| crystal | symmetry | functional | estimated band gap [eV] |
|---|---|---|---|
| Cu4Te2SeCl | I-42m | ML-HSE06 | 0.00 |